The following values are all machine-learning estimates of the named functional's results, rather than calculations or measurements. Some random noise has been added.

For a C substitutional paired with a H substitutional in diamond-cubic Ge, ML-predicted HSE gives the pairing energy (neutral pair from neutral constituents, > 0 is attractive) as 0.17 eV.
If ML-predicted HSE is used for a complex of one vacancy and one Te and two Zn on adjoining lattice sites in α-Ge, the resulting total association energy (energy released when the vacancy and all dopants come together, all species neutral) is 4.1 eV.
For the Be–P complex (Be_Si–P_Ge) in zinc blende Si₀.₅Ge₀.₅ (an ordered alloy), the binding energy (neutral pair from neutral constituents, energy released on pairing) expected from ML-predicted HSE is 1.9 eV.
The ML-predicted HSE functional places the incremental interstitial binding energy for the dopant-decorated vacancy Sb3V in diamond cubic Si (Fd-3m) with one H atom in an interstitial position attached (remark: all defects neutral) at 3.1 eV.
In ML-predicted HSE, the incremental binding energy (separate cluster and interstitial minus the combined complex, all neutral) associated with the S_i defect attached to a dopant-vacancy complex of composition Te3V in diamond cubic Si (Fd-3m) is 2.1 eV.
